Output of a DFT surrogate for materials that may not exist:

AuUCs4I12 in Fm-3m, cubic; ML-r2SCAN+U+rVV10; formation energy from the elements: -1.13 eV/atom
Fm-3m Ir (100)/P-3m1 Ta2C (0001) junction; ML-r2SCAN+rVV10 (remark: this method failed a lab check); W_sep: 6.96 J m⁻²
NaTaO3/KTaO3 heterojunction, (001) orientation, at the in-plane lattice constant of LaAl0.75Ga0.25O3; an ML model of a dielectric-dependent hybrid+SOC (remark: this method failed a lab check); VBM of NaTaO3 relative to KTaO3: -0.14 eV
ZrIr2Re2 in Cmmm, (010) surface; an ML model of the study of adsorption in HSE06 (starting from r2SCAN+rVV10's structures); oxygen adsorption energy calculated with the HSE06 hybrid functional: -1.00 eV
amorphous Co22Ni29Fe39Hf10; ML-r2SCAN (remark: a learned potential made the glass); formation energy: -0.02 eV/atom
Ga in I41/amd, dilute Fe solute; ML-r2SCAN; enthalpy of solution from the pure element: 0.43 eV
Fe2GeO4 in R-3; ML-r2SCAN+U and HSE06; static dielectric constant κ: 10.1
amorphous SiO2–HfO2 dielectric stack incorporating a layer of Sn–Bi–O with cation fractions of 75% Sn and 25% Bi; ML-r2SCAN (remark: a learned potential made the glass; this method failed a lab check; the HfO2 is largely crystalline); ΔV_th: -0.212 V
Zn2CaO4 in Cmmm, orthorhombic, (110)-oriented surface; an ML model of the study of adsorption in HSE06 (starting from r2SCAN's structures); HSE06 adsorption energy of OH: 1.46 eV
amorphous Ta65Ti23Si12 oxide; ML-r2SCAN+rVV10 (remark: a learned potential made the glass); tensile modulus: 91 GPa
Zr3KSb2S2 in R-3m, rhombohedral; ML-r2SCAN; formation energy from the elements: -1.28 eV/atom
Sr3Li3Al2BiP4 in C2/c, (33-1) surface, from the bulk band edges; ML-r2SCAN+rVV10; ionization energy: 3.68 eV
Si0.3B0.22C0.2N0.28 glass (density 2.329 g/cm³); ML-r2SCAN (remark: a learned potential made the glass); ε(0): 9.2
C6H6AgN3O5 in P-1, triclinic; ML-r2SCAN+rVV10; estimated bandgap: 2.20 eV
BaxPb1−xSnO3 (x = 0.5)/BaxCa1−xHfO3 (x = 0.5) heterojunction, (001) orientation, at the in-plane lattice constant of NaTa0.25Nb0.75O3; an ML model of a dielectric-dependent hybrid+SOC (remark: this method failed a lab check); VBM of Ba0.5Pb0.5SnO3 relative to Ba0.5Ca0.5HfO3: 0.53 eV
single-layer SnO on a Pd (111) electrode; ML-r2SCAN+rVV10; unrelaxed work of adhesion: 2.35 J m⁻²
Ti2SrF11 in P-1, triclinic; ML-r2SCAN0; ε_∞: 2.31
FeS2 in Pnnm, (110) surface, from the bulk band edges; ML-r2SCAN; ionization energy: 5.37 eV
Sr4Au2Bi5 in P2/m; ML-r2SCAN+rVV10; intraband plasma frequency: 3.92 eV
NbNi3 on α-Ga2O3(0001); ML-r2SCAN with HSE06 band edges (remark: this method failed a lab check); E_c − E_F at the interface: 0.72 eV
V2LiNaBSe5 in P1, triclinic; ML-r2SCAN (remark: without LO-TO splitting); highest-frequency Γ mode without LO–TO splitting: 710 1/cm
Pt2AlIr6 in P-31m; ML-r2SCAN+D4; estimated bandgap: 0.00 eV
amorphous Si92Mg8 oxynitride with 18% N; ML-r2SCAN (remark: a learned potential made the glass); formation energy: -2.51 eV/atom
C9H12O5 in P2_1, monoclinic; ML-r2SCAN+rVV10; effective mass of a hole (m*_h): 9.9 mₑ